Estimates, from a fitted model

# ML-estimated thermal conductivity κ [W/(m K)]; ML-estimated characteristic Debye temperature [kelvin]; ML-estimated melting temperature [K]; ML-estimated microhardness [GPa]
I4/mmm CaRu₂As₂: 21.4 308 1700 4.7
Cu₀.₄₅Ag₀.₅Ga₀.₂₅In₀.₇₅Te₂: 1.36 181 1000 1.7
ErS₁.₁₈₂Se₀.₇₈₈: 2.33 249 1600 3.1
ZrGeAs₂: 9.3 340 1400 4.7
Pr₂P₃N₇: 6.2 547 1800 13
GdCa₄B₃S₁₀: 1.24 323 1300 3.0
HgSiSe₃: 0.76 171 900 1.5
germanium carbide: 536 741 2000 24
Si3As4: 9.1 322 1100 6.0
lutetium gallium garnet: 7.4 505 2100 15
Zr₇S₁₀: 13.0 365 1900 5.1
Ge₀.₉₅₇Sn₀.₀₅Se₂: 1.91 181 910 1.8
BaSnP₁.₃As₀.₇: 1.47 238 1200 3.6
RbBr₀.₉₇I₀.₀₃: 2.23 134 950 0.076
P63mc Fe0.06Zn0.94S: 7.4 338 1800 2.3
AlCsSe₂: 1.04 137 1100 1.0